We used a machine-learned model to estimate what the named method would give for every value below; these are not calculations or measurements. Some random noise has been added.

The short answer is that the estimated HSE06 pair stabilization energy (energy saved by combining two neutral defects into a neutral complex) for Te on the Se sublattice next to the Ta adatom in monolayer WSe2 is about -1.5 eV.
Estimated pairing energy (isolated neutral defects minus neutral pair, positive if bound) for the Nb interstitial and substitutional P on the Hf site side by side in polar orthorhombic HfO2 (estimated HSE06): 4.3 eV.
When β-Si3N4 containing As substituting for N and Ta at a site normally held by Si as nearest neighbours is treated with estimated HSE06, the binding energy (cost of moving the two defects far apart, all species neutral) is about -0.1 eV.
The estimated HSE06 value of the defect-pair binding energy for the first-neighbour pair formed by Ta occupying one W site and the H interstitial in bulk 2H-WS2 (remark: all defects neutral) is 1.6 eV.
In estimated HSE06, the pair stabilization energy (energy saved by combining two neutral defects into a neutral complex) associated with Bi on the N sublattice and Cl at a site normally held by N on neighbouring sites in AlN is -0.3 eV.
Method: estimated HSE06; property: pairwise binding energy; structure: a pair of adjacent defects in zinc-blende GaP comprising interstitial Zr and C occupying one Ga site (remark: all defects neutral); value: 2.6 eV.
The short answer is that the estimated HSE06 binding energy for the Si-on-Te substitution as a nearest neighbour of the Zn monovacancy in zinc-blende ZnTe (remark: all defects neutral) is 1.0 eV.
